Approximate values from a learned model for real and hypothetical materials (not calculations)

With ML-r2SCAN + SOC, we obtain for Ba<sub>2</sub>CaMg<sub>2</sub>Ti<sub>2</sub>CdO<sub>13</sub> [Cmc2<sub>1</sub>, no. 36] a valence spin splitting of 0.0 meV.

Calculations on MgCdH8N2Cl6 [R3] with ML-r2SCAN + SOC yield a valence spin splitting of 1.4 meV.

Calculations on BaSr<sub>4</sub>Te<sub>3</sub>O<sub>14</sub> [Cmce, no. 64] with ML-r2SCAN + SOC yield a valence spin splitting of 0.0 meV.

Calculations on Cs<sub>3</sub>MgRe<sub>6</sub>(CN)<sub>6</sub>S<sub>8</sub> [Pmna, no. 53] with ML-r2SCAN + SOC yield a valence spin splitting of 0.0 meV.

Calculations on Ca2PbSe4 [Pnma] with ML-r2SCAN + SOC yield a valence spin splitting of 0.0 meV.

Calculations on RbCd(NO3)Cl2 [P63/mmc] with ML-r2SCAN + SOC yield a valence spin splitting of 0.0 meV.

Calculations on PbScInBr6 [P312] with ML-r2SCAN + SOC yield a valence spin splitting of 38.5 meV.

With ML-r2SCAN + SOC, we obtain for K<sub>2</sub>NaRhCl<sub>6</sub> [P-3m1, no. 164] a valence spin splitting of 0.0 meV.

With ML-r2SCAN + SOC, we obtain for La2YAuTe5 [Cmc21] a valence spin splitting of 32.9 meV.

With ML-r2SCAN + SOC, we obtain for CsBeScTe<sub>3</sub> [Cmcm, no. 63] a valence spin splitting of 0.0 meV.

Calculations on SrMg(SO<sub>4</sub>)<sub>2</sub> [P-3, no. 147] with ML-r2SCAN + SOC yield a valence spin splitting of 0.0 meV.

Calculations on Cs<sub>3</sub>BaZrTa<sub>3</sub>Cl<sub>24</sub> [P3, no. 143] with ML-r2SCAN + SOC yield a valence spin splitting of 0.4 meV.